crystal	space group	case	method	remark	result
Hf9Ga3CN2	Cmcm	-	ML-r2SCAN	-	estimated VBM–CBM gap 0.00 eV
MgIn2Se2S2	R-3m	(01-15) surface, from the bulk band edges	ML-r2SCAN	-	VBM depth below vacuum 6.21 eV
CuS	Pm-3n	-	ML-r²SCAN+U	-	shear modulus 14.7 GPa
amorphous SiO2/HfO2 with an oxide layer of 50% B and 50% Pr	-	-	ML-r2SCAN	a learned potential made the glass; this method failed a lab check; the HfO2 is largely crystalline	ΔVt -0.423 V